However they are worded, all statements below give machine-learned estimates of the named method's results, not calculations or measurements. Some random noise has been added.

With exchange and correlation described by ML-predicted HSE06, the pair stabilization energy (energy saved by combining two neutral defects into a neutral complex) for Zr substituting for Ga and Ni at a site normally held by Ga side by side in wurtzite GaN is 1.2 eV.
For the work of adhesion (energy per area to part the interface into relaxed surfaces, leaving the impurity where the energy is lower) for In(101)/Al-ended γ-LiAlO2-type LiAlO2(101) with Cl at 7.2 atoms per nm² between film and substrate (remark: not checked against measurements), the ML-predicted r2SCAN value is 1.20 J/m2.
According to ML-predicted r2SCAN, the bulk-to-interface transfer energy (dopant energy at the best interface site minus that in the semiconductor) for C on the Si sublattice at the interface of Si(001) with an overlayer of NbGe2 (CrSi2 type) (remark: an idealized interface) equals -0.5 eV.
For the work of separation after relaxation of CrB-type TaB(111) coated with CuAu(101), with Zr at 7.4 atoms per nm² at the boundary (remark: this method has passed no lab check, and failed one on pairs that react), ML-predicted r2SCAN+rVV10 yields 3.5 J/m2.
The ML-predicted r2SCAN+rVV10 prediction for the impurity-modified work of separation of the interface between In(101) and N-ended tungsten carbide-type TaN(0001) containing 10.5 atoms of Al per square nanometre (remark: this method has passed no lab check, and failed one on pairs that react) is 2.0 J/m².
Modelling the Ag adatom immediately neighbouring Zr at a site normally held by W in monolayer WSe2 with ML-predicted HSE06, one finds that the binding energy (cost of moving the two defects far apart, all species neutral) is 2.0 eV.
Going by ML-predicted HSE06, the pair binding strength (energy by which the neutral pair lies below its separate neutral constituents) for the 1NN complex of the H_F substitutional defect with one Pt atom in an interstitial position in CaF2 (Fm-3m) should be 5.5 eV.
Within the ML-predicted r2SCAN approximation, the best-site segregation energy (interface minus semiconductor interior) for Er3Si5 on Ge(110) with a substitutional Mg atom at the interface (remark: an idealized interface) takes the value -1.68 eV.
For N at a site normally held by Si at the plane of contact between ZrMo2 and Si(001) (remark: an idealized interface), ML-predicted r2SCAN gives the segregation energy (negative when the best interface site is more stable than a site inside the semiconductor) as about -3.2 eV.
